Surrogate-model predictions

With ML-predicted HSE06, we obtain for Sn on Si's site next to a vacancy of C in 4H-SiC in P63mc (remark: shallow levels aren't counted) a (1-/2-) thermodynamic transition level below the conduction band edge of 0.32 eV.
With estimated HSE06, we obtain for Pd on Si's site next to interstitial K in diamond cubic Si in Fd-3m (remark: shallow levels aren't counted) a (0/1-) thermodynamic transition level above the valence band edge of 0.99 eV.